Compound, Symmetry, Method, Static dielectric constant ε_0
LiCaP, "P4/nmm, #129", ML-DFT-r2SCAN, 16.4
Cd14GeSe16, "Cm, #8", ML-r2SCAN+rVV10, 10.5
Fe2PtO5, "P-1, #2", ML-r2SCAN+U and HSE06, 16.2
tristrontium aluminate, "P1, #1", ML-r2SCAN and HSE06, 10.9
Cs2Cd2AsP, P1, ML-DFT-r2SCAN, 14.6
MnCuF6, Pmna, ML-r2SCAN and HSE06, 6.03
C2H10CrN2O4, P212121, ML-PBEsol+U, 5.51
CaLa2Se4, I-42d, ML-r2SCAN and r2SCAN+rVV10, 20.4
Sr2Sn3Bi3Br3O8, "P-1, #2", ML-r2SCAN and r2SCAN+rVV10, 16.5
ZnAl3P3S, "Pmn21, #31", ML-HSEsol, 9.3
BaSn3GeN2O5, P-1, ML-DFT-r2SCAN, 12.0
LaVO4, I41/a, ML-DFT-r2SCAN, 17.3
LiSrAsO4, Pna21, ML-DFT-r2SCAN, 8.0
Na2MgCl4, "I4/mmm, #139", ML-r2SCAN and r2SCAN+rVV10, 11.1
Li7TaO6, R3, ML-r2SCANh, 12.3
NaCoTiO4, "P-1, #2", ML-r2SCANh, 11.2
NiC5O12, "C2/m, #12", ML-r2SCAN+U+rVV10 and HSE06, 4.63
CaZrV2S8, I-4m2, ML-DFT-r2SCAN, 21.8
calcium orthogermanate, "Pbca, #61", ML-DFT-r2SCAN, 10.9
Sr3GeO5, "P4/ncc, #130", ML-DFT-r2SCAN, 13.4
CaAlP2O7, "P1, #1", ML-r2SCAN+U and HSE06, 8.5
ordered Ga0.5Al0.5Sb, "P-4m2, #115", ML-r2SCAN+rVV10, 13.7
gallium monoxide, "Fm-3m, #225", ML-r2SCANh, 13.6
Co2(PO4)F, "Cc, #9", ML-r2SCAN+U+rVV10 and HSE06, 7.7
KAgSeO4, "P31c, #159", ML-r2SCANh, 6.8
Sr10Hf2C3N10O5, Ibam, ML-DFT-r2SCAN, 17.5
NaHoS2, "R-3m, #166", ML-DFT-r2SCAN, 12.5
K3NaLi2H12N6, Cm, ML-DFT-r2SCAN, 7.0
Zr3Ni4As4, I-42m, ML-r2SCAN and HSE06, 20.4
LiMgF3, "R3c, #161", ML-DFT-r2SCAN, 6.35
CsPa(PO4)2, "P-3, #147", ML-PBEsol+U, 8.5
Y4Te2AsS4, "C2/m, #12", ML-r2SCAN and r2SCAN+rVV10, 17.5